amorphous Ga64Y19Al17 oxynitride with 49% N | ML-DFT-r2SCAN (remark: a learned potential made the glass) | total dielectric constant (electronic + ionic) 14.1
amorphous InWZnOx (In:W:Zn = 75:17:8) | ML-DFT-r2SCAN (remark: a learned potential made the glass) | total dielectric constant (electronic + ionic) 17.1
amorphous SnGeInOx (Sn:Ge:In = 39:36:25) | ML-DFT-r2SCAN (remark: a learned potential made the glass) | total dielectric constant (electronic + ionic) 12.8
amorphous Y79Al15La6 oxide | ML-DFT-r2SCAN (remark: a learned potential made the glass) | total dielectric constant (electronic + ionic) 17.6
amorphous Al90Y10 oxynitride with 65% N | ML-DFT-r2SCAN (remark: a learned potential made the glass) | total dielectric constant (electronic + ionic) 11.0
amorphous Mg70Ge30 oxide | ML-DFT-r2SCAN (remark: a learned potential made the glass) | total dielectric constant (electronic + ionic) 10.0
amorphous Zr43P29Ti16B12 oxide | ML-DFT-r2SCAN (remark: a learned potential made the glass) | total dielectric constant (electronic + ionic) 13.0
amorphous HfTaAlOx (Hf:Ta:Al = 70:19:11) | ML-DFT-r2SCAN (remark: a learned potential made the glass) | total dielectric constant (electronic + ionic) 18.1
amorphous Hf-Si-O-N (cation ratio Hf:Si = 79:21, N/(N+O) = 0.48) | ML-DFT-r2SCAN (remark: a learned potential made the glass) | total dielectric constant (electronic + ionic) 20.4
amorphous Zr93K7 oxide | ML-DFT-r2SCAN (remark: a learned potential made the glass) | total dielectric constant (electronic + ionic) 22.7
amorphous Si0.58N0.42:H (19 at.% H, 2.366 g/cm3) | ML-DFT-r2SCAN (remark: a learned potential made the glass) | total dielectric constant (electronic + ionic) 9.0
amorphous Si62Mo28Mg10 oxide | ML-DFT-r2SCAN (remark: a learned potential made the glass) | total dielectric constant (electronic + ionic) 6.00
amorphous ZrNbOx (Zr:Nb = 56:44) | ML-DFT-r2SCAN (remark: a learned potential made the glass) | total dielectric constant (electronic + ionic) 23.5
amorphous InGeMgOx (In:Ge:Mg = 63:23:14) | ML-DFT-r2SCAN (remark: a learned potential made the glass) | total dielectric constant (electronic + ionic) 13.7
amorphous ZnInAlWOx (Zn:In:Al:W = 56:22:18:4) | ML-DFT-r2SCAN (remark: a learned potential made the glass) | total dielectric constant (electronic + ionic) 13.3
amorphous Ta50Al32Sn18 oxide | ML-DFT-r2SCAN (remark: a learned potential made the glass) | total dielectric constant (electronic + ionic) 13.8
amorphous Si75Ba10B8Al7 oxynitride with 45% N | ML-DFT-r2SCAN (remark: a learned potential made the glass) | total dielectric constant (electronic + ionic) 7.30
amorphous aluminum silicon strontium oxide (Si/(Al+Si+Sr) = 0.16, Sr/(Al+Si+Sr) = 0.08) | ML-DFT-r2SCAN (remark: a learned potential made the glass) | total dielectric constant (electronic + ionic) 8.0
amorphous Ta84Mg11Hf5 oxide | ML-DFT-r2SCAN (remark: a learned potential made the glass) | total dielectric constant (electronic + ionic) 18.2
amorphous Ga78Zr22 oxide | ML-DFT-r2SCAN (remark: a learned potential made the glass) | total dielectric constant (electronic + ionic) 13.6
amorphous SnGaHfSiOx (Sn:Ga:Hf:Si = 46:41:9:4) | ML-DFT-r2SCAN (remark: a learned potential made the glass) | total dielectric constant (electronic + ionic) 13.5
amorphous Al-Zr-O-N (cation ratio Al:Zr = 58:42, N/(N+O) = 0.09) | ML-DFT-r2SCAN (remark: a learned potential made the glass) | total dielectric constant (electronic + ionic) 15.4
amorphous ZnAlSnOx (Zn:Al:Sn = 69:19:12) | ML-DFT-r2SCAN (remark: a learned potential made the glass) | total dielectric constant (electronic + ionic) 12.2
amorphous As–Te–Se (32 at.% As, 24 at.% Te and 44 at.% Se) | ML-DFT-r2SCAN (remark: a learned potential made the glass) | total dielectric constant (electronic + ionic) 16.1